1. LaPtGe (P213), (100) surface: ML-r²SCAN+rVV10 work function 3.45 eV
2. β-Al1.25Ga0.75O3/β-Al0.5In0.5GaO3 on β-Al1.25In0.25Ga0.5O3(−201): an ML model of a dielectric-dependent hybrid+SOC (remark: this method failed a lab check) electron barrier from the first layer into the second -1.01 eV
3. Al0.1875In0.8125Sb/In0.25Al0.75N on Al0.0625Ga0.9375N(0001): ML-HSE06+SOC (remark: this method failed a lab check) electron barrier from the first layer into the second 0.58 eV
4. monoclinic C$_{11}$H$_{10}$N$_{2}$O$_{3}$ (P2$_{1}$/m, no. 11): ML-r²SCAN+rVV10 hole mass 6.9 m_e
5. K4CdAsP (P21/m): ML-r²SCAN mean electron mass 0.263 m_e
6. BaGe6N8 (Imm2): ML-r²SCAN mean lattice thermal conductivity with one isotope of each element at 300 K by the Boltzmann equation in r2SCAN 10.8 W/(m K)
7. Be(0001) on Sc2Si2O7(110) (thortveitite structure): ML-r²SCAN+rVV10 with HSE06 band edges electron barrier 1.95 eV
8. BaTiO3 (P4mm), O migration by the vacancy mechanism, charge: -2, path: the easiest: ML-r²SCAN on a learned potential's paths migration barrier 0.54 eV